Surrogate-model predictions

B2 YAg(110)/hexagonal HfB2(10-11) stack
functional: ML-predicted r²SCAN+rVV10
interface separation energy: 2.8 J/m^2

tetragonal Ti5Se4(110)/cubic MgPd(100) stack
functional: ML-predicted r²SCAN+rVV10
interface separation energy: 1.7 J/m^2

fcc Pt(100)/tetragonal K2PtCl4(100) stack
functional: ML-predicted r²SCAN+rVV10
remark: this method failed a lab check: work of separation
interface separation energy: 0.3 J/m^2

rhombohedral Sb2TeSe2(0001)/orthorhombic Y3GaO6(110) stack
functional: ML-predicted r²SCAN+rVV10
interface separation energy: 0.4 J/m^2

cubic CsCl(100)/cation-ordered rock-salt Li3NbO4(100) stack
functional: ML-predicted r²SCAN+rVV10
interface separation energy: 0.3 J/m^2

half-Heusler NbFeSb(110)/perovskite LaLuO3(100) stack
functional: ML-predicted r²SCAN+rVV10
interface separation energy: 2.2 J/m^2

fluorite-structured SrF2(111) covered by Li(110)
functional: ML-predicted r²SCAN+rVV10
remark: this method failed a lab check: a work of adhesion's change between two substrates
work of interfacial separation per unit area: 0.5 J/m^2

monoclinic Y2Si2O7(110)/orthorhombic RbO(011) stack
functional: ML-predicted r²SCAN+rVV10
interface separation energy: 0.6 J/m^2

tetragonal Nb5Ge3(110)/cubic RuAl(110) stack
functional: ML-predicted r²SCAN+rVV10
interface separation energy: 4.2 J/m^2

P63/mmc Ti2AlN(0001) on P4/mmm CuAu(110)
functional: ML-predicted r²SCAN+rVV10
interface separation energy: 4.4 J/m^2

fcc Th(110)/post-perovskite CaPtO3(110) stack
functional: ML-predicted r²SCAN+rVV10
remark: this method failed a lab check: work of separation
interface separation energy: 6.9 J/m^2

Pm-3m TiRu(110) on Imma BaAg2(112)
functional: ML-predicted r²SCAN+rVV10
interface separation energy: 2.3 J/m^2

kesterite Cu2ZnGeTe4(100)/cubic CaSe(100) stack
functional: ML-predicted r²SCAN+rVV10
interface separation energy: 0.3 J/m^2

cubic TiN(100)/rhombohedral KLaS2(10-14) stack
functional: ML-predicted r²SCAN+rVV10
remark: this method failed a lab check: work of separation
interface separation energy: 0.6 J/m^2

Chevrel-phase Mo3Te4(01-12)/fcc Co(110) stack
functional: ML-predicted r²SCAN+rVV10
interface separation energy: 1.9 J/m^2

Pt(001) on In2O3(11−20) (corundum structure)
functional: ML-predicted r²SCAN+rVV10
remark: this method failed a lab check: a work of adhesion's change between two substrates
work of interfacial separation per unit area: 1.7 J/m^2